Machine-learning estimates, not calculations

tetragonal CuAlSe2 (110)/monoclinic Cu2SnS3 (010) interface
functional: estimated r²SCAN+rVV10
ideal work of separation: 1.37 J/m²

Rh(111) on Sr-ended SrVO3(001) (cubic perovskite structure)
functional: estimated r²SCAN+rVV10
remark: this method has passed no lab check, and failed one on pairs that react
ideal work of separation: 1.31 J/m²